Bi15IrO24 (space group R-3); ML-DFT-HSE06; formation energy from the elements: -1.02 eV/atom
Mn3Ni (space group P4/nmm); ML-DFT-r2SCAN; formation energy from the elements: -0.14 eV/atom
B2Ca4O7 (space group P1); ML-DFT-r2SCAN; formation energy from the elements: -3.13 eV/atom
HfIr2O12Sr4Ta (space group P-1); ML-DFT-r2SCAN; formation energy from the elements: -2.69 eV/atom
TbCuGa2 (space group Cmcm); ML-DFT-r2SCAN; formation energy from the elements: -0.58 eV/atom
BaO14Pt2Y6 (space group R-3m); ML-DFT-PBEsol; formation energy from the elements: -2.83 eV/atom
Lu3HgS (space group Pnma); ML-r2SCAN+rVV10; formation energy from the elements: -1.13 eV/atom
CdO12Rb2Y3 (space group P1); ML-DFT-r2SCAN; formation energy from the elements: -1.93 eV/atom